{"compound": "AgAuInAlTe4", "space_group": "#9", "method": "ML-r²SCAN+rVV10", "ε(0)": 13.4}
{"compound": "C11H12IO4P", "space_group": "P-1", "method": "ML-r²SCAN+rVV10", "predicted band gap Eg [eV]": 3.47}
{"compound": "Gd3V3Ge2Ru6", "space_group": "#164", "method": "ML-hybrid DFT (HSE06)", "predicted band gap Eg [eV]": 0.00}
{"compound": "CaCr2B6", "space_group": "#71", "system": "(1 0 5) face", "method": "ML-BEEF-vdW, on RPBE's structures", "BEEF-vdW chlorine adsorption energy E_ads [eV]": -1.87}
{"compound": "Cr3Ru4", "space_group": "C2/m", "system": "(20-1) surface", "method": "ML-DFT (r2SCAN)", "WF [eV]": 4.41}
{"compound": "MgIn2SnAs4", "space_group": "#121", "system": "boron at an interstitial site (B_i)", "method": "an ML model of the study of a defect (r²SCAN+rVV10, against HSE06's band edges)", "remark": "further charges may be stable", "defect formation energy at mid-gap under the most favorable growth conditions [eV]": 3.69}
{"compound": "K2Ba4Ag2Au21", "space_group": "#12", "method": "ML-DFT (r2SCAN)", "bulk modulus B0 [GPa]": 66}
{"compound": "La2MnFe2", "space_group": "C2/m", "method": "ML-r²SCAN, from the Fermi surface", "directionally averaged Drude plasma energy [eV]": 1.76}
{"compound": "BTa4Sn4Se4", "space_group": "#216", "system": "(1 0 0) face", "method": "ML-r²SCAN+rVV10", "E_surf [J m-2]": 0.54}
{"compound": "film of Fe (110) on SiC (11−20) (4H structure)", "method": "ML-r²SCAN+rVV10 with HSE06 band edges", "Schottky barrier Φn [eV]": 1.38}
{"compound": "NbRhGe", "space_group": "#62", "method": "ML-DFT (r2SCAN)", "formation energy from the elements [eV/atom]": -0.68}
{"compound": "Cd2Ge2AsSb3", "space_group": "C2", "system": "(31-1) surface", "method": "ML-DFT (r2SCAN)", "E_surf [J m-2]": 0.48}